Rough figures, taken from calculations and perturbed at random.

Approximate HSE06 association energy for neutral defects (> 0 is attractive) for Si on Al's site next to Ti on Al's site in wurtzite AlN (P63mc): about 1.6 eV.
For the association energy for neutral defects (> 0 is attractive) of the Ga_Zn–Sn_In pair in ZnGaInO₄ (P2/m, ordered mixed crystal), approximate HSE06 yields about -0.8 eV.
In the case of the F_O–Hᵢ pair in wurtzite ZnO, the association energy for neutral defects (> 0 is attractive) from approximate HSE06 is about -0.4 eV.
[approximate HSE06] The association energy for neutral defects (> 0 is attractive) for the Lu_Hf–N_O pair in monoclinic HfO₂ (P2₁/c) is 1.5 eV.
What does approximate HSE06 give for the association energy for neutral defects (> 0 is attractive) of the O_C–Sn_C pair in diamond (C)? 3.6 eV.
In this work, the association energy for neutral defects (> 0 is attractive) for the C_O–Ta_Zr pair in monoclinic ZrO₂ at the approximate HSE06 level is about 2.2 eV.
Checked the approximate HSE06 association energy for neutral defects (> 0 is attractive) for F on O's site next to Mg on Al's site in θ-Al2O3 (C2/m) and got about 6.9 eV.
Based on approximate HSE06, the association energy for neutral defects (> 0 is attractive) for the Ga_Al–Hf_Al pair in θ-Al₂O₃ (C2/m) is estimated at 0.70 eV.
For reference, the approximate HSE06 association energy for neutral defects (> 0 is attractive) for the Al_Ga–Mg_Zn pair in ZnGaInO₄ (P2/m, ordered mixed crystal) is 0.2 eV.
